{"compound": "triclinic Na2HfSi2O7", "space_group": "#2", "system": "fluorine incorporated on the oxygen sublattice", "method": "ML-DD-RSH-CAM", "remark": "further charges may be stable", "transition level above valence band (0/-1) [eV]": 7.7}
{"compound": "triclinic Cs3SrBiZrTe3", "space_group": "#2", "system": "zirconium vacancy", "method": "ML-HSE06", "remark": "further charges may be stable", "transition level above valence band (0/-1) [eV]": 1.1}
{"compound": "cubic ordered GaAs0.875P0.125", "space_group": "#216", "system": "carbon incorporated on the phosphorus sublattice", "method": "ML-HSE06", "remark": "further charges may be stable", "transition level above valence band (0/-1) [eV]": 0.0}
{"compound": "Bi2O3", "space_group": "Pccn", "system": "Rh on Bi's site", "method": "ML-r2SCAN with HSE06 band edges", "remark": "further charges may be stable", "transition level above valence band (0/-1) [eV]": 2.0}